Compound	Method	Remark	Electron barrier from the first layer into the second [eV]
interface of BiGaO3 with SrHf0.25Sn0.75O3 (substrate: Ba0.5Pb0.5Zr0.5Ge0.5O3(001))	an ML model of a dielectric-dependent hybrid with spin–orbit coupling	this method failed a lab check	0.91
interface of Ba0.5Sr0.5TiO3 with LaAl0.25Sc0.75O3 (substrate: Ba0.5Sr0.5TiO3(001))	an ML model of a dielectric-dependent hybrid with spin–orbit coupling	this method failed a lab check	2.77
interface of La0.5Y0.5InO3 with La0.5Y0.5LuO3 (substrate: PbSnO3(001))	an ML model of a dielectric-dependent hybrid with spin–orbit coupling	this method failed a lab check	2.01
Sr0.5Pb0.5ZrO3/SrZrO3 on PbZrO3(001)	an ML model of a dielectric-dependent hybrid with spin–orbit coupling	this method failed a lab check	0.33
interface of β-Al0.75In0.25GaO3 with β-Al1.5Ga0.5O3 (substrate: β-Ga2O3(010))	an ML model of a dielectric-dependent hybrid with spin–orbit coupling	this method failed a lab check	0.95
interface of Ba0.5Sr0.5TiO3 with NaNbO3 (substrate: SrTiO3(001))	an ML model of a dielectric-dependent hybrid with spin–orbit coupling	this method failed a lab check	-0.26
interface of β-Al0.75Ga1.25O3 with β-Al1.5Ga0.5O3 (substrate: β-Ga2O3(001))	an ML model of a dielectric-dependent hybrid with spin–orbit coupling	this method failed a lab check	0.64
interface of SrSnO3 with CaZr0.5Ge0.5O3 (substrate: LaInO3(001))	an ML model of a dielectric-dependent hybrid with spin–orbit coupling	this method failed a lab check	2.14
interface of BaHf0.5Ti0.5O3 with Ba0.5Sr0.5Zr0.75Sn0.25O3 (substrate: La0.5Bi0.5In0.5Y0.5O3(001))	an ML model of a dielectric-dependent hybrid with spin–orbit coupling	this method failed a lab check	1.40
interface of SrZrO3 with Ba0.5Pb0.5HfO3 (substrate: PrScO3(001))	an ML model of a dielectric-dependent hybrid with spin–orbit coupling	this method failed a lab check	-0.90
interface of BaHf0.25Ge0.75O3 with LaAl0.75Lu0.25O3 (substrate: CaHfO3(001))	an ML model of a dielectric-dependent hybrid with spin–orbit coupling	this method failed a lab check	2.77
interface of β-Al0.5Ga1.5O3 with β-AlIn0.5Ga0.5O3 (substrate: β-Al1.5In0.25Ga0.25O3(001))	an ML model of a dielectric-dependent hybrid with spin–orbit coupling	this method failed a lab check	-0.32